SrNbVO6 in P212121, orthorhombic / ML-r2SCAN+U / modulus of elasticity in shear: 44.6 GPa
Zn4B6O13 in I-43m, cubic / ML-r2SCAN / electronic part of the relative permittivity (εel): 3.19
amorphous 21.9La2O3–37.5HfO2–37.5BaO–3.1Al2O3 (mol%) / ML-r2SCAN+rVV10 (remark: a learned potential made the glass) / mass per unit volume: 6.56 g/cm3
Cd3Al on top of SiO2 / ML-r2SCAN (remark: a learned potential made the glass; this method failed a lab check) / effective gate work function φm,eff: 3.85 eV
Pm-3m AuZn(111)/C2/m SrBi2O4(100) stack / ML-r2SCAN+rVV10 (remark: this method failed a lab check) / work of separation per unit area: 0.76 J/m2
TlPb4Se5 in I4/m / ML-r2SCAN / bare plasma frequency ωpl: 2.34 eV
amorphous 64.3SnO2–11.9In2O3–16.7WO3–7.1Al2O3 (mol%) / ML-r2SCAN (remark: a learned potential made the glass) / static relative permittivity: 14.3
Sb2O3 in Iba2, orthorhombic, H_i / ML-r2SCAN with HSE06 band edges (remark: further charges may be stable) / (0/-1) charge transition level above the VBM: 2.59 eV
SnRhS in P213, cubic / ML-r2SCAN (remark: without LO-TO splitting) / maximum zone-center phonon frequency (no LO-TO splitting): 323 cm^-1
ZrCuSiP in P4/nmm, (101) surface / ML-r2SCAN+rVV10 / workfunction: 4.71 eV
CaTiO3/AgTaO3 heterostructure on a (001) Ca0.5Pb0.5Zr0.75Ti0.25O3 substrate / an ML model of a dielectric-dependent hybrid with spin–orbit coupling (remark: this method failed a lab check) / ΔEc (AgTaO3 relative to CaTiO3): 0.04 eV
ScCrB4 in Pbam, orthorhombic / ML-r2SCAN / predicted band gap: 0.00 eV
Na2TaTeSe4 in I-4m2 / ML-r2SCAN+rVV10 / B0: 43.6 GPa
HfMoZn in Pnma, orthorhombic / ML-r2SCAN / bare plasma frequency ωpl: 3.22 eV
Ge dissolved in Co at 400 K / ML-r2SCAN / free energy of grain boundary segregation: -0.34 eV
Mo dissolved in Pd at 450 K / ML-r2SCAN / free energy of grain boundary segregation: -0.19 eV
Ti3Au on top of AlN(0001) / ML-r2SCAN / specific interface energy γi: 1.80 J/m2
RaSrCl4 in P4/mmm, tetragonal, at T = 300 K / ML-r2SCAN / lattice contribution to thermal conductivity in the isotopically pure limit: 2.13 W/m-K
Bi2O2(O2) in C2/m, monoclinic / ML-r2SCAN / electron effective mass: 0.70 mₑ
amorphous Ge22Sb31S35Se12 / ML-r2SCAN (remark: a learned potential made the glass) / static relative permittivity: 19.6
monolayer WSSe (S side down) on AuAl2(111) / ML-r2SCAN+rVV10 with HSE06 band edges (remark: this method failed a lab check) / n-type Schottky barrier: 0.45 eV
SrFe16CuO20 in P-1, triclinic / ML-r2SCAN+U+rVV10 / B0: 167 GPa
Hf2Th in I4/mmm, tetragonal, (107) facet / ML-r2SCAN / workfunction: 3.56 eV
Li2InI3 in Cmcm, orthorhombic / ML-r2SCAN / electron effective mass: 0.50 mₑ
Ca2Pd6Sb3 in P-62m, (21-31) surface / an ML model of the study of adsorption in HSE06+D4 (starting from r2SCAN's structures) / HSE06-D4 adsorption energy of OH: -0.85 eV
Na3TlO2 in Pnma, neutral Tl vacancy, Tl-rich / ML-r2SCAN / formation energy: 2.13 eV
crystalline Ta3Pt on top of ZrO2 / ML-r2SCAN (remark: a learned potential made the glass) / unrelaxed W_sep: 3.86 J/m2
Y5NiPb3 in P63/mcm, hexagonal / ML-r2SCAN / B0: 64 GPa
LaSc2B9Te6S12 in Pm / ML-r2SCAN / ion-clamped dielectric constant (r²SCAN): 6.66
MgTi2O2(PO4)2 in P21/c, Cu on Mg's site, in the growth that favours it most / ML-r2SCAN with HSE06 band edges (remark: further charges may be stable) / ΔHf (EF = E_VBM + Eg/2): 0.24 eV
In0.5Al0.1875Ga0.3125As0.375P0.625/Al0.8125In0.1875As heterostructure on a (001) InP substrate / ML-HSE06 with spin–orbit coupling (remark: this method failed a lab check) / ΔEv (In0.5Al0.1875Ga0.3125As0.375P0.625 relative to In0.1875Al0.8125As): 0.08 eV
P63mc CdSe(10-10)/Fd-3m Ge(110) interface, fit 3 / ML-r2SCAN+rVV10 with HSE06 band edges / ΔEv (CdSe relative to Ge): -1.47 eV